Estimates, from a fitted model

props['Dy3In0.485Sb0.015GeS7']['ML-estimated band-gap energy'] = '2.41 electron volts'